Ca9Cr2N14 (No. 164) by ML-r2SCAN => bulk resistivity at room temperature 118 uOhm cm
Hf2TiC3 (No. 1) by ML-PBEsol => bulk resistivity at room temperature 16.5 uOhm cm
Mg2HfZr9 (No. 123) by ML-r2SCAN => bulk resistivity at room temperature 86 uOhm cm
MgSi5 (P-3m1) by ML-r2SCAN => bulk resistivity at room temperature 36.5 uOhm cm
In2Te (No. 139) by ML-r2SCAN => bulk resistivity at room temperature 41.7 uOhm cm
Sm2IrC2 (I4/mmm) by ML-r2SCAN => bulk resistivity at room temperature 37.6 uOhm cm
U4Zr4P7 (No. 160) by ML-r2SCAN => bulk resistivity at room temperature 78 uOhm cm
Y2ScPdO (No. 123) by ML-PBEsol + spin-orbit coupling => bulk resistivity at room temperature 57 uOhm cm
WMoFeB2 (Imm2) by ML-r2SCAN => bulk resistivity at room temperature 30.3 uOhm cm
SrYIn3 (No. 119) by ML-PBEsol => bulk resistivity at room temperature 40.6 uOhm cm
IrSi64 (No. 215) by ML-PBEsol => bulk resistivity at room temperature 63 uOhm cm
Mg8In4Fe9Ni3 (No. 191) by ML-r2SCAN => bulk resistivity at room temperature 33.0 uOhm cm
TiFe3Co4 (No. 47) by ML-r2SCAN => bulk resistivity at room temperature 9.6 uOhm cm
Ti5O2N5 (Cmmm) by ML-r2SCAN => bulk resistivity at room temperature 53 uOhm cm
Nb3Co5B2 (No. 127) by ML-PBEsol => bulk resistivity at room temperature 86 uOhm cm
Co4Si9Sn9 (No. 14) by ML-r2SCAN => bulk resistivity at room temperature 66 uOhm cm
Am3P2Te (Immm) by ML-r2SCAN => bulk resistivity at room temperature 49 uOhm cm
Ag3SiRh4 (I-42m) by ML-r2SCAN => bulk resistivity at room temperature 24.2 uOhm cm
RhPdAl (No. 194) by ML-r2SCAN => bulk resistivity at room temperature 12.4 uOhm cm
TaFe4Ir (No. 216) by ML-r2SCAN => bulk resistivity at room temperature 57 uOhm cm
Zr5Cd4C3 (No. 166) by ML-r2SCAN => bulk resistivity at room temperature 23.7 uOhm cm
NiBa2Sr2 (No. 15) by ML-r2SCAN => bulk resistivity at room temperature 75 uOhm cm
BaSrTi2Nb2B12 (No. 123) by ML-r2SCAN => bulk resistivity at room temperature 18.2 uOhm cm
Zr6Mo6C3N7 (C2/m) by ML-r2SCAN => bulk resistivity at room temperature 64 uOhm cm
Hf2Be2C3 (No. 166) by ML-r2SCAN => bulk resistivity at room temperature 15.5 uOhm cm
Ca2InSn5 (No. 55) by ML-PBEsol => bulk resistivity at room temperature 26.6 uOhm cm
Ta3NbGe2 (No. 62) by ML-r2SCAN => bulk resistivity at room temperature 69 uOhm cm
Zr12Cd3Bi8Rh8 (P1) by ML-r2SCAN => bulk resistivity at room temperature 107 uOhm cm
VNi2Ir2 (No. 12) by ML-PBEsol => bulk resistivity at room temperature 25.6 uOhm cm
PdSb2 (C2/m) by ML-r2SCAN => bulk resistivity at room temperature 26.3 uOhm cm
AuNb2Se4 (No. 156) by ML-r2SCAN => bulk resistivity at room temperature 134 uOhm cm
Y6PdO5 (No. 12) by ML-r2SCAN => bulk resistivity at room temperature 79 uOhm cm